Estimates for ideal, clean interfaces

cubic TbMg(100)/cubic MgO(100) interface | ML-predicted r2SCAN+rVV10 (remark: this method failed a lab check: work of separation) | work of separation (WoS): 1.02 J m-2
P63/mmc Ta2AlC(0001) on C2/m TaTe2(20-1) | ML-predicted r2SCAN+rVV10 | work of separation (WoS): 1.83 J m-2
monoclinic Hf₂Te(001)/W(110) (Im3̄m) interface | ML-predicted r2SCAN+rVV10 | work of separation (WoS): 2.5 J m-2
cubic Co(110)/tetragonal W₅Si₃(100) interface | ML-predicted r2SCAN+rVV10 | work of separation (WoS): 3.72 J m-2
hexagonal Co(0001)/cubic YPt₂(111) interface | ML-predicted r2SCAN+rVV10 | work of separation (WoS): 3.32 J m-2
cubic Ir(100)/cubic BaSe(100) interface | ML-predicted r2SCAN+rVV10 (remark: this method failed a lab check: work of separation) | work of separation (WoS): 1.56 J m-2
hexagonal Pd₂Si(0001)/monoclinic TaTe₂(201̄) interface | ML-predicted r2SCAN+rVV10 | work of separation (WoS): 1.29 J m-2
cubic Fe(110)/tetragonal Bi₂MgO₆(110) interface | ML-predicted r2SCAN+rVV10 (remark: this method failed a lab check: work of separation) | work of separation (WoS): 4.94 J m-2
hexagonal Ti(0001)/rhombohedral RhF₃(0001) interface | ML-predicted r2SCAN+rVV10 (remark: this method failed a lab check: work of separation) | work of separation (WoS): 6.35 J m-2
RuAl(110) on SnO(001) (litharge structure) | ML-predicted r2SCAN+rVV10 (remark: this method failed a lab check: a work of adhesion's change between two substrates) | interfacial cleavage energy: 1.58 J m-2
orthorhombic IrSi(010)/cubic SrTl(110) interface | ML-predicted r2SCAN+rVV10 | work of separation (WoS): 2.29 J m-2
cubic LaMg₃(111)/cubic HfB₁₂(111) interface | ML-predicted r2SCAN+rVV10 | work of separation (WoS): 4.27 J m-2